Task: estimate the ML-DFT-r2SCAN result for Sr2MgFe2 (I4_1/a, #88).
Answer: reflectance (450 nm) 52.2 %